Estimated by a model fitted to DFT

Task: estimate the ML-predicted HSE06 result for the nearest-neighbour pair of Mo occupying one Al site and the Sr-on-Al substitution in 2H-AlN.
Answer: complex binding energy, Mo_Al(+3) + Sr_Al(0) → Mo_Al–Sr_Al(+3) 0.42 eV

Task: estimate the estimated HSE06 result for a complex of a sodium atom at an interstitial site and interstitial sodium in diamond.
Answer: energy released by the reaction Na_i(+1) + Na_i(+1) + 2 e⁻ → Na_i–Na_i(0) 0.79 eV

Task: estimate the ML-predicted HSE06 result for substitutional scandium on the gallium sublattice paired with tantalum in place of one gallium atom in wurtzite GaN.
Answer: binding energy (positive if they attract) (Sc_Ga(0) + Ta_Ga(+1) → Sc_Ga–Ta_Ga(+1)) 0.27 eV

Task: estimate the surrogate HSE06 result for the Sn-on-La substitution immediately neighbouring Lu on the Al sublattice in rhombohedral LaAlO3 (space group R-3c).
Answer: binding energy (attraction positive) for Lu_Al(0) + Sn_La(-1) → Lu_Al–Sn_La(-1) 0.3 eV